Machine-learning estimates, not calculations

Calculations on a W monovacancy complexed with an Y-for-W substitution (VW–YW) in 2H-tungsten disulphide [P63/mmc, hexagonal] with surrogate HSE (remark: shallow levels aren't counted) yield a (-/0) CTL below the CBM of 1.04 eV.

Calculations on a S-for-C substitution complexed with a Mg-for-Si substitution (SC–MgSi) in 4H-silicon carbide with ML-HSE yield a pair binding energy for p-type limit, E_F = E_v (positive if bound) of 0.86 eV.

Calculations on Al on Hf's site next to a vacancy of Hf in monoclinic HfO2 [P21/c] with estimated HSE yield a pair binding energy for (Al_Hf-V_Hf)⁵⁻ formed from Al_Hf⁻ + V_Hf⁴⁻ (positive if bound) of -0.01 eV.

With surrogate HSE, we obtain for a K interstitial defect complexed with a Be interstitial defect (K_i–Be_i) in corundum (aluminium oxide) a pair binding energy for neutral defects (positive if bound) of 0.82 eV.

With surrogate HSE, we obtain for Sc on Si's site next to interstitial F in ZrSiO4 [I41/amd] (remark: shallow levels aren't counted) a (0/+) CTL above the VBM of 0.35 eV.

With ML-HSE, we obtain for interstitial H next to interstitial K in bixbyite In2O3 [Ia-3] a pair binding energy for neutral defects (positive if bound) of -0.19 eV.

Calculations on Re on La's site next to Zr on La's site in hexagonal La2O3 [P-3m1] with ML-predicted HSE (remark: shallow levels aren't counted) yield a (3+/4+) CTL above the VBM of 1.68 eV.

Calculations on a Nb-for-Ga substitution complexed with a N-for-As substitution (NbGa–NAs) in cubic gallium(III) arsenide with ML-predicted HSE yield a pair binding energy for (N_As-Nb_Ga)⁰ formed from N_As⁰ + Nb_Ga⁰ (positive if bound) of 0.5 eV.

Calculations on a Mn-for-Hf substitution complexed with a Fe-for-Hf substitution (MnHf–FeHf) in HZO [Pc, monoclinic] (alloy with ordered site occupancy) with ML-HSE yield a pair binding energy for E_F = E_v + E_g/2 (positive if bound) of 0.01 eV.

Calculations on a vacancy of N next to interstitial Cl in wurtzite GaN [P63mc] with surrogate HSE yield a pair binding energy for neutral defects (positive if bound) of 2.76 eV.

With surrogate HSE, we obtain for a Li interstitial defect complexed with a Cr interstitial defect (Li_i–Cr_i) in monoclinic gallia a pair binding energy for (Cr_i-Li_i)⁴⁺ formed from Cr_i³⁺ + Li_i⁺ (positive if bound) of -0.89 eV.

With estimated r²SCAN, we obtain for V_O-mediated F_O diffusion in rutile titania (+1 charge state) a migration barrier of 1.86 eV.

Calculations on a W-for-In substitution complexed with an O-for-P substitution (WIn–OP) in zincblende indium(III) phosphide [F-43m, cubic] with ML-estimated HSE yield a pair binding energy for (O_P-W_In)⁰ formed from O_P⁰ + W_In⁰ (positive if bound) of 1.05 eV.

Calculations on Ru migration by the interstitial mechanism in BN [P63/mmc] (hexagonal, charge 0) with ML-r²SCAN yield a migration barrier of 0.36 eV.

With ML-estimated HSE, we obtain for a Si-for-O substitution complexed with an Ag-for-Al substitution (SiO–AgAl) in rhombohedral lanthanum aluminum oxide [R-3c, rhombohedral] (remark: shallow levels aren't counted) a (3-/2-) CTL below the CBM of 1.54 eV.

With estimated HSE, we obtain for Pd hopping between interstitial positions in zincblende gallium antimonide (neutral) a migration barrier of 0.31 eV.

Calculations on a vanadium interstitial defect complexed with a Ni interstitial defect in silicon-I with estimated HSE yield a pair binding energy for (Ni_i-vanadium_i)⁰ formed from Ni_i⁰ + vanadium_i⁰ (positive if bound) of 0.42 eV.

With ML-HSE, we obtain for an O interstitial defect complexed with a La-for-Al substitution (O_i–La_Al) in zincblende aluminum arsenide a pair binding energy for (La_Al-O_i)⁰ formed from La_Al⁰ + O_i⁰ (positive if bound) of 0.29 eV.

With ML-HSE, we obtain for a N-for-O substitution complexed with an As-for-O substitution (NO–AsO) in IGZO [P2/m, monoclinic] (alloy with ordered site occupancy) (remark: shallow levels aren't counted) a (2+/4+) CTL above the VBM of 1.25 eV.

With surrogate HSE, we obtain for Mg on Al's site next to interstitial N in wurtzite AlN [P63mc] a pair binding energy for n-type limit, E_F = E_c (positive if bound) of -1.18 eV.

Calculations on a vanadium interstitial defect complexed with a C-for-O substitution in monoclinic zirconium oxide [P21/c, monoclinic] with ML-predicted HSE (remark: shallow levels aren't counted) yield a (3+/5+) CTL above the VBM of 2.29 eV.

Calculations on Br hopping between interstitial positions in zincblende zinc telluride (-1 charge state) with estimated r²SCAN yield a migration barrier of 0.97 eV.

Calculations on a Sc monovacancy complexed with a P-for-Sc substitution (VSc–PSc) in cubic scandium(III) oxide with ML-predicted HSE yield a pair binding energy for n-type limit, E_F = E_c (positive if bound) of -1.23 eV.

Calculations on a Cu interstitial defect complexed with a Mg monovacancy (Cu_i–V_Mg) in magnesia [Fm-3m, cubic] with ML-estimated HSE (remark: shallow levels aren't counted) yield a (0/+) CTL above the VBM of 1.03 eV.